Approximate values from a learned model for materials that may not exist (not simulated directly):

When Ba3Al2As4 (C2/m) is calculated with ML-r2SCAN+rVV10, the universal anisotropy is 0.89. We ran ML-DFT-r2SCAN on Sr4Hf3RuO12 (P-1) and found that its phonon free energy Fph(100 K) is 53.6 meV per atom. When LaMgCuZn (F-43m) is calculated with ML-DFT-r2SCAN, the negative of the ratio of the real to the imaginary part of the permittivity at 633 nm is 0.49. When NaEr2Cu3Se5 (Cmcm) is calculated with ML-DFT-r2SCAN, the E(VB) − E(VB−1) is 0.008 eV.